Properties predicted by machine learning for real and hypothetical materials (not simulated directly)

With ML-r2SCAN, we obtain for the (110) surface plane of ordered Hg0.25Zn0.75S (Pmn2_1) (from the bulk band edges) an ionization potential of 6.1 eV.
With ML-r2SCAN+U, we obtain for the (01-12) surface plane of AgAlO2 (silver aluminum oxide) (R-3m) (from the bulk band edges) an ionization potential of 5.7 eV.
With ML-HSE06, we obtain for the (22-1) surface of C6H11N3 (C2/c) (from the bulk band edges) an ionization potential of 6.0 eV.
With ML-r2SCAN, we obtain for the (100) surface plane of Li3IrH6 (Pnma) (from the bulk band edges) an ionization potential of 5.8 eV.
Calculations on the (201) surface plane of Ca2GeY2O7 (P-42_1m) (from the bulk band edges) with ML-r2SCAN yield an ionization potential of 5.9 eV.
Calculations on the (01-12) surface plane of NaNiVO4 (R-3) (from the bulk band edges) with ML-r2SCAN+U yield an ionization potential of 6.8 eV.
Calculations on the (0001) surface plane of FeGeO3 (iron metagermanate) (P-31m) (from the bulk band edges) with ML-HSE06 yield an ionization potential of 5.1 eV.
With ML-r2SCAN, we obtain for the (100) surface plane of Li2UTe2O10 (C2/m) (from the bulk band edges) an ionization potential of 7.2 eV.